Machine-learning estimates, not calculations

{"formula": "2H-WSe2", "sg": "P63/mmc", "case": "O-on-Se substitution paired with Cu at an interstitial site at nearest-neighbour distance", "xc": "ML-estimated HSE06", "charge-neutral pair binding energy [eV]": 0.07}
{"formula": "bixbyite In2O3", "sg": "Ia-3", "case": "single Si atom replacing In and the K-on-In substitution side by side", "xc": "ML-HSE06", "binding energy associated with K_In(+1) + Si_In(+1) → K_In–Si_In(+2) [eV]": 1.04}
{"formula": "monoclinic ZrO2", "case": "barium replacing a zirconium atom next to strontium in place of one zirconium atom", "xc": "ML-HSE06", "binding energy (positive if they attract) (Ba_Zr(0) + Sr_Zr(-2) → Ba_Zr–Sr_Zr(-2)) [eV]": 0.93}
{"formula": "rutile GeO2", "case": "complex of substitutional Ga on the Ge site and interstitial Mn at nearest-neighbour separation", "xc": "estimated HSE06", "binding energy for E_F pinned at mid-gap [eV]": 1.14}
{"formula": "AlAs", "sg": "F-43m", "case": "interstitial P diffusion, zinc-blende, charge -1", "xc": "ML-r2SCAN", "hopping barrier for long-range diffusion [eV]": 0.93}
{"formula": "zinc-blende SiGe", "case": "Mg on Ge's site next to Zn on Ge's site, an ordered alloy", "xc": "surrogate HSE06", "binding energy (positive if they attract) (Mg_Ge(0) + Zn_Ge(-2) + h⁺ → Mg_Ge–Zn_Ge(-1)) [eV]": 0.69}
{"formula": "α-quartz SiO2", "case": "single Sc atom replacing Si and a single Mg atom replacing Si on neighbouring sites", "xc": "ML-estimated HSE06", "binding energy for Mg_Si(-1) + Sc_Si(-1) → Mg_Si–Sc_Si(-2) [eV]": -0.18}
{"formula": "BN", "case": "interstitial Co [0], zinc-blende", "xc": "ML-predicted HSE06", "migration barrier [eV]": 0.85}
{"formula": "rutile SnO2", "sg": "P42/mnm", "case": "complex of N on the O site and Sc replacing a Sn atom", "xc": "surrogate HSE06", "remark": "shallow levels aren't counted", "transition level for +4/+3 relative to the VBM [eV]": 0.99}
{"formula": "YOF", "sg": "R-3m", "case": "Au migration by the interstitial mechanism, rhombohedral, charge -1", "xc": "ML-r2SCAN", "energy barrier for diffusion (excluding formation) [eV]": 1.4}
{"formula": "Hf0.5Zr0.5O2 in hafnia's polar orthorhombic form, with Hf and Zr in alternate (001) planes", "case": "Be on Hf's site next to Ta on Zr's site", "xc": "ML-predicted HSE06", "binding energy of the complex formed via Be_Hf(+1) + Ta_Zr(+1) → Be_Hf–Ta_Zr(+2) [eV]": 0.23}
{"formula": "beta-Ga2O3", "case": "Be_Ga substitutional defect and B occupying one Ga site on neighbouring sites", "xc": "ML-HSE06", "remark": "shallow levels aren't counted", "ε(0/-1) referenced to the valence band edge [eV]": 1.37}
{"formula": "c-Si", "case": "complex of vanadium at an interstitial site and manganese at an interstitial site", "xc": "surrogate DFT-HSE06", "remark": "shallow levels aren't counted", "transition level above valence band (+1/0) [eV]": 0.79}
{"formula": "Cu2O", "case": "+4 state of the Mn interstitial, cuprite", "xc": "estimated r2SCAN", "long-range migration barrier [eV]": 0.76}
{"formula": "HfO2", "sg": "Pca21", "case": "K-on-Hf substitution immediately neighbouring an interstitial Ni atom", "xc": "estimated HSE06", "binding energy of the -4 complex [eV]": 0.19}
{"formula": "cubic GaAs", "case": "Hf_Ga-Si_Ga complex", "xc": "ML-estimated HSE06", "remark": "shallow levels aren't counted", "E(+2/+1) − E_VBM [eV]": 1.32}
{"formula": "3C-SiC", "case": "sulfur in place of one silicon atom next to tellurium replacing a carbon atom", "xc": "ML-predicted HSE06", "binding energy of the pair in charge state +4 [eV]": -1.82}
{"formula": "zinc-blende InP", "case": "O substituting for P immediately neighbouring a single As atom replacing In", "xc": "ML-estimated HSE06", "defect-pair binding energy for As_In(0) + O_P(0) → As_In–O_P(0) [eV]": 1.18}
{"formula": "crystalline InGaZnO4, with Ga and Zn ordered in rows", "case": "Sn replacing an In atom beside a Ga atom occupying an O site", "xc": "ML-predicted HSE06", "remark": "shallow levels aren't counted", "distance of the +4/+2 level below the conduction band [eV]": 1.52}
{"formula": "wurtzite GaN", "case": "Mg replacing a Ga atom paired with Se replacing a N atom", "xc": "ML-predicted HSE06", "stabilization energy of the pair in Mg_Ga(-1) + Se_N(+1) → Mg_Ga–Se_N(0) [eV]": 0.62}
{"formula": "TiO2", "sg": "I41/amd", "case": "vacancy-mediated arsenic diffusion, anatase, on Ti's site, paired with a vacancy of Ti, charge -3", "xc": "ML-HSE06", "energy barrier for diffusion (excluding formation) [eV]": 2.51}
{"formula": "2H-AlN", "case": "C_Al substitutional defect adjacent to Be on the Al sublattice", "xc": "estimated HSE06", "binding energy at E_F = mid-gap [eV]": 0.83}
{"formula": "C", "sg": "Fd-3m", "case": "hydrogen interstitial next to a sodium interstitial", "xc": "ML-estimated HSE06", "remark": "shallow levels aren't counted", "E(+2/+1) − E_VBM [eV]": 0.4}
{"formula": "Si2N2O", "sg": "Cmc21", "case": "first-neighbour pair formed by the H_i defect and La substituting for Si", "xc": "ML-estimated HSE06", "binding energy (positive if they attract) (between neutral defects) [eV]": 4.79}